Values estimated by a neural network for materials that may not exist:

We ran ML-r²SCAN with hybrid band edges on Sc$_{0.9}$Nd$_{0.1}$O$_{1.5}$ in contact with GaN (remark: a learned potential made the glass; this method failed a lab check; 4f levels left out) and found that its electron tunneling barrier is 1.68 eV.
When amorphous Al2Y2O7 on GaSb is calculated with ML-r²SCAN with hybrid band edges (remark: a learned potential made the glass; this method failed a lab check), the electron tunneling barrier is 2.39 eV.
When ZrP$_{0.36}$O$_{1.45}$ in contact with Ge is calculated with ML-r²SCAN with hybrid band edges (remark: a learned potential made the glass; this method failed a lab check), the electron tunneling barrier is 1.65 eV.
When Ta$_{0.8}$Zr$_{0.2}$O$_{2.4}$ in contact with 3C-SiC is calculated with ML-r²SCAN with hybrid band edges (remark: a learned potential made the glass; this method failed a lab check), the electron tunneling barrier is 1.41 eV.
When amorphous V0.6Y0.4O2.1 on 4H-SiC is calculated with ML-r²SCAN with hybrid band edges (remark: a learned potential made the glass; this method failed a lab check), the electron tunneling barrier is -0.28 eV.
When Zn$_{0.6}$Dy$_{0.4}$O$_{1.2}$ in contact with In$_{2}$AsP is calculated with ML-r²SCAN with hybrid band edges (remark: a learned potential made the glass; this method failed a lab check; 4f levels left out), the electron tunneling barrier is 1.43 eV.
We ran ML-r²SCAN with hybrid band edges on amorphous Ca0.7Ga0.3O0.99N0.11 on Si (remark: a learned potential made the glass; this method failed a lab check) and found that its electron tunneling barrier is 0.75 eV.
We ran ML-r²SCAN with hybrid band edges on LuPrO$_{3}$ in contact with GaN (remark: a learned potential made the glass; this method failed a lab check; 4f levels left out) and found that its electron tunneling barrier is 1.44 eV.
When amorphous Ga0.8Ta0.2O1.7 on InSb is calculated with ML-r²SCAN with hybrid band edges (remark: a learned potential made the glass; this method failed a lab check), the electron tunneling barrier is 1.81 eV.
When GaN$_{0.14}$O$_{1.29}$ in contact with 4H-SiC is calculated with ML-r²SCAN with hybrid band edges (remark: a learned potential made the glass; this method failed a lab check), the electron tunneling barrier is -1.13 eV.
We ran ML-r²SCAN with hybrid band edges on amorphous Zr0.8Si0.2O1.71N0.19 on GaAs (remark: a learned potential made the glass; this method failed a lab check) and found that its electron tunneling barrier is 1.60 eV.
When Si$_{0.7}$Zn$_{0.3}$O$_{1.7}$ in contact with GaN is calculated with ML-r²SCAN with hybrid band edges (remark: a learned potential made the glass; this method failed a lab check), the electron tunneling barrier is 2.64 eV.